# Surrogate-model predictions (not simulated directly)

AlGaN₂(000-1) with a VAu₂ overlayer | ML-r2SCAN with HSE06 band edges (remark: this method failed a lab check) | Φ_Bn: 2.51 eV
Zr3Ir on c-BN(110) | ML-r2SCAN with HSE06 band edges (remark: this method failed a lab check) | Φ_Bn: 3.15 eV
VNi2Ga on β-Ga2O3(010) | ML-r2SCAN with HSE06 band edges (remark: this method failed a lab check) | Φ_Bn: 0.51 eV
Si(100) with a NiSb overlayer, with interfacial Zn | ML-r2SCAN with HSE06 band edges (remark: this method failed a lab check) | Φ_Bn: 0.57 eV
3C-SiC(110) with a Ti₂In₅ overlayer | ML-r2SCAN with HSE06 band edges (remark: this method failed a lab check) | Φ_Bn: 0.52 eV
diamond(100) with a Ni₃Si overlayer | ML-r2SCAN with HSE06 band edges (remark: this method failed a lab check) | Φ_Bn: 4.53 eV
GaN(000-1) with a LaH₂ overlayer | ML-r2SCAN with HSE06 band edges (remark: this method failed a lab check) | Φ_Bn: 0.99 eV
Ge(100) with a VB₂ overlayer | ML-r2SCAN with HSE06 band edges (remark: this method failed a lab check) | Φ_Bn: 0.60 eV
CdZnTe₂(001) with a ZrRu overlayer | ML-r2SCAN with HSE06 band edges (remark: this method failed a lab check) | Φ_Bn: 0.67 eV
ZnO(10-10) with a Sc₅Sn₃ overlayer | ML-r2SCAN with HSE06 band edges (remark: this method failed a lab check) | Φ_Bn: -0.26 eV
c-BN(001) with a LaPt₅ overlayer | ML-r2SCAN with HSE06 band edges (remark: this method failed a lab check) | Φ_Bn: 4.01 eV
InGaAs₂(001) with a HfRu overlayer | ML-r2SCAN with HSE06 band edges (remark: this method failed a lab check) | Φ_Bn: -0.12 eV
ZnO(0001) with a Zr₂Si overlayer | ML-r2SCAN with HSE06 band edges (remark: this method failed a lab check) | Φ_Bn: -0.54 eV
Ge(100) with a CoAl overlayer | ML-r2SCAN with HSE06 band edges (remark: this method failed a lab check) | Φ_Bn: 0.53 eV
GaAs(100) with a NbIr overlayer | ML-r2SCAN with HSE06 band edges (remark: this method failed a lab check) | Φ_Bn: 0.54 eV
3C-SiC(100) with a Ta₅B₆ overlayer | ML-r2SCAN with HSE06 band edges (remark: this method failed a lab check) | Φ_Bn: 0.60 eV
BAs(110) with a CrB₂ overlayer | ML-r2SCAN with HSE06 band edges (remark: this method failed a lab check) | Φ_Bn: 1.34 eV
AlP(001) with a La₃In overlayer | ML-r2SCAN with HSE06 band edges (remark: this method failed a lab check) | Φ_Bn: 0.21 eV
ZnO(0001) with a TiAl₂ overlayer | ML-r2SCAN with HSE06 band edges (remark: this method failed a lab check) | Φ_Bn: -0.80 eV
NbPt2 on O-terminated diamond(110) | ML-r2SCAN with HSE06 band edges (remark: this method failed a lab check) | Φ_Bn: 3.58 eV
4H-SiC(0001) with a Ti overlayer | ML-r2SCAN with HSE06 band edges (remark: this method failed a lab check) | Φ_Bn: 1.22 eV
GaSb(100) with a Pt₃In overlayer | ML-r2SCAN with HSE06 band edges (remark: this method failed a lab check) | Φ_Bn: 0.42 eV
InGaP₂(001) with a Ta₃Sb overlayer | ML-r2SCAN with HSE06 band edges (remark: this method failed a lab check) | Φ_Bn: 0.84 eV
InGaP₂(001) with a PtSn overlayer | ML-r2SCAN with HSE06 band edges (remark: this method failed a lab check) | Φ_Bn: 0.95 eV